Values estimated by a neural network for known or invented materials (not simulated directly).

With an ML model of a dielectric-dependent hybrid + spin-orbit coupling, we obtain for the interface of β-Ga₂O₃ with β-AlInₓGa₁₋ₓO₃ (x = 0.25) (substrate: β-Al₀.₂₅Ga₁.₇₅O₃(2̄01)) (remark: this method failed a lab check) a hole barrier from the first layer into the second of 0.03 eV. With an ML model of a dielectric-dependent hybrid + spin-orbit coupling, we obtain for YInO3/LaInO3 on LaInO3(001) (remark: this method failed a lab check) a hole barrier from the first layer into the second of 0.00 eV. Calculations on Ba0.5Sr0.5TiO3/K0.5Na0.5SbO3 on K0.5Ag0.5TaO3(001) with an ML model of a dielectric-dependent hybrid + spin-orbit coupling (remark: this method failed a lab check) yield a hole barrier from the first layer into the second of 0.80 eV. With an ML model of a dielectric-dependent hybrid + spin-orbit coupling, we obtain for the interface of SrₓPb₁₋ₓTiO₃ (x = 0.5) with LaScO₃ (substrate: K₀.₅Na₀.₅Ta₀.₇₅Nb₀.₂₅O₃(001)) (remark: this method failed a lab check) a hole barrier from the first layer into the second of 0.97 eV. Calculations on the interface of LaGaₓIn₁₋ₓO₃ (x = 0.25) with Ba₀.₅Pb₀.₅Sn₀.₅Ti₀.₅O₃ (substrate: Ba₀.₅Pb₀.₅Sn₀.₅Ti₀.₅O₃(001)) with an ML model of a dielectric-dependent hybrid + spin-orbit coupling (remark: this method failed a lab check) yield a hole barrier from the first layer into the second of -0.18 eV. Calculations on the interface of KTaₓNb₁₋ₓO₃ (x = 0.75) with BiGaₓSc₁₋ₓO₃ (x = 0.25) (substrate: SrTiO₃(001)) with an ML model of a dielectric-dependent hybrid + spin-orbit coupling (remark: this method failed a lab check) yield a hole barrier from the first layer into the second of -1.10 eV. With an ML model of a dielectric-dependent hybrid + spin-orbit coupling, we obtain for CaSnO3/La0.5Bi0.5InO3 on NdScO3(001) (remark: this method failed a lab check) a hole barrier from the first layer into the second of -1.50 eV. Calculations on Ca0.5Pb0.5TiO3/BaZr0.5Ti0.5O3 on K0.5Ag0.5NbO3(001) with an ML model of a dielectric-dependent hybrid + spin-orbit coupling (remark: this method failed a lab check) yield a hole barrier from the first layer into the second of 1.39 eV. Calculations on the interface of SrHfO₃ with SrₓCa₁₋ₓHfO₃ (x = 0.5) (substrate: Ba₀.₅Pb₀.₅Hf₀.₂₅Sn₀.₇₅O₃(001)) with an ML model of a dielectric-dependent hybrid + spin-orbit coupling (remark: this method failed a lab check) yield a hole barrier from the first layer into the second of -0.01 eV. Calculations on β-Al0.75Ga1.25O3/β-Al0.75In0.25GaO3 on β-AlGaO3(010) with an ML model of a dielectric-dependent hybrid + spin-orbit coupling (remark: this method failed a lab check) yield a hole barrier from the first layer into the second of -0.04 eV. Calculations on Sr0.5Pb0.5ZrO3/NaTa0.5Sb0.5O3 on LaYO3(001) with an ML model of a dielectric-dependent hybrid + spin-orbit coupling (remark: this method failed a lab check) yield a hole barrier from the first layer into the second of 0.90 eV. Calculations on the interface of β-Al₀.₇₅In₀.₅Ga₀.₇₅O₃ with β-Al₀.₂₅In₀.₅Ga₁.₂₅O₃ (substrate: β-Al₀.₂₅Ga₁.₇₅O₃(010)) with an ML model of a dielectric-dependent hybrid + spin-orbit coupling (remark: this method failed a lab check) yield a hole barrier from the first layer into the second of -0.09 eV.